Properties predicted by machine learning for materials that may not exist:

With ML-r2SCAN+rVV10, we obtain for Pb(111)/B-terminated W2B(001) (remark: this method failed a lab check) a work of separation of 1.47 J/m².

With ML-HSE06, we obtain for the point defect Pm_La in La2O5Pd2 (P42/m) (remark: further charges may be stable; 4f levels left out) a transition level above valence band (+1/0) of 0.18 eV.

With ML-r2SCAN+rVV10, we obtain for LaGaO3(100)/Rb2O(110), coincidence cell 3 (remark: this method failed a lab check) a work of separation of 1.20 J/m².

With ML-r2SCAN0, we obtain for K4La6O14U (C2/c) a static permittivity of 13.3.

With an ML model of a dielectric-dependent hybrid + SOC, we obtain for the junction between PbTixGe1−xO3 (x = 0.25) and PbGeO3, pseudomorphic on NaTa0.5Sb0.5O3(001) (remark: this method failed a lab check) an electron barrier from the first layer into the second of -1.92 eV.

Calculations on NaSbO3/Sr0.5Ca0.5ZrO3 on LSAT(001) with an ML model of a dielectric-dependent hybrid + SOC (remark: this method failed a lab check) yield an electron barrier from the first layer into the second of 2.94 eV.

With an ML model of a learned potential, we obtain for amorphous SiO2-Y2O3-Sc2O3 (21.9 mol% Y2O3 and 15.1 mol% Sc2O3, balance SiO2) a density of 3.62 g/cm³.

Calculations on the point defect Ru_Al in yttrium monoaluminate (P63cm) with ML-r2SCAN with HSE06 band edges (remark: further charges may be stable) yield a transition level above valence band (0/-1) of 4.32 eV.

With ML-r²SCAN, we obtain for YPt3 in contact with BAs(001) an interface energy of 0.40 J/m².

With ML-r²SCAN, we obtain for a (100)-oriented tribarium silicate surface (P4/ncc) (from the bulk band edges) an ionization energy of 2.95 eV.

With an ML model of the study of adsorption in HSE06+D4 (starting from r2SCAN's structures), we obtain for a (01-11)-oriented CHf2NTa2 surface (P-3m1) an adsorption energy of S by HSE06+D4 of -3.88 eV.

With ML-r²SCAN, we obtain for Cs2F5Tl3 (Cmmm) (remark: without LO-TO splitting) a top optical phonon of 300 cm-1.

Calculations on C22H26CdN8O6 (P-1) with ML-r2SCAN+rVV10 yield a hole mass of 12.6 m_e.

Calculations on CuGe3La2Ni4 (P-4m2) with ML-r²SCAN yield a plasma frequency of 3.89 eV.

Calculations on Cs6Cd7HgTe8S3 (P-4m2) (temperature: 300) with ML-r2SCAN+rVV10 yield a mean lattice thermal conductivity with one isotope of each element at 300 K by the Boltzmann equation in r2SCAN of 0.46 W/(m K).

Calculations on Ta5ReSi2 (P-4m2) with ML-r²SCAN yield a phonon-limited resistivity at 300 K of 75 μΩ cm.

With ML-r²SCAN, we obtain for Cd2O3 (Pnma) a hole mass of 1.93 m_e.

Calculations on InSi20Tl3 (Pmma) with ML-r²SCAN yield an energy of formation of 0.06 eV/atom.

With ML-r²SCAN, we obtain for a (5-4-13)-oriented AlFe8 surface (R-3) a work function of 4.03 eV.

Calculations on CoCsLiO3 (Fm-3m) with ML-r2SCAN+U yield a mean electron mass of 6.9 m_e.

Calculations on the junction between β-Ga2O3 and β-(AlxGa1−x)2O3 (x = 0.625), pseudomorphic on β-Al1.5In0.25Ga0.25O3(001) with an ML model of a dielectric-dependent hybrid + SOC (remark: this method failed a lab check) yield a hole barrier from the first layer into the second of 0.20 eV.

With ML-r²SCAN, we obtain for PbRe on amorphous HfO2 (remark: a learned potential made the glass) a unrelaxed work of separation of 0.23 J/m².

Calculations on Ce2O7Y2 (Fd-3m) with ML-r2SCAN+rVV10 yield a bulk modulus of 168 GPa.

With ML-r2SCAN+rVV10, we obtain for amorphous ZnO-In2O3-MgO (13.6 mol% In2O3 and 11.4 mol% MgO, balance ZnO) (remark: a learned potential made the glass) a density of 5.73 g/cm³.

With ML-r2SCAN+rVV10, we obtain for the neutral point defect V_Sn in tetrachlorostannane (P21/c) (Sn-rich chemical potentials) a defect formation energy of 5.62 eV.

Calculations on Ca3NiIn3Ge2 (P-62m) with ML-r²SCAN yield a shear modulus of 44.2 GPa.

Calculations on F44Fr7Mg7MnV7 (P-1) with ML-HSE06 yield an electronic permittivity of 2.26.

Calculations on Ga2O13Si2SnTi2 (P312) with ML-r²SCAN yield a shear modulus of 81 GPa.

Calculations on C14Fe5Ge3Zn6 (P3) with ML-r2SCAN, quasi-harmonic to first order yield a mean linear thermal expansion at 300 K by r2SCAN of 7.3 10⁻⁶/K.

Calculations on the point defect C_N in Ge2LiN3 (Cmc21) with ML-HSE06 (remark: further charges may be stable) yield a transition level above valence band (+1/0) of 0.24 eV.

With ML-r²SCAN, we obtain for magnesium selenide (F-43m) (temperature: 300) a mean lattice thermal conductivity with one isotope of each element at 300 K by the Boltzmann equation in r2SCAN of 30.9 W/(m K).

Calculations on Ba2Au3BeGa4 (P-4m2) with ML-r²SCAN yield a plasma frequency of 4.23 eV.